# Predictions of a model fitted to DFT for materials that may not exist

A15 tungsten, Pt at infinite dilution | ML-DFT-r2SCAN | heat of solution with respect to the pure elemental solute: -0.06 eV
silver, Cu at infinite dilution | ML-DFT-r2SCAN | heat of solution with respect to the pure elemental solute: 0.42 eV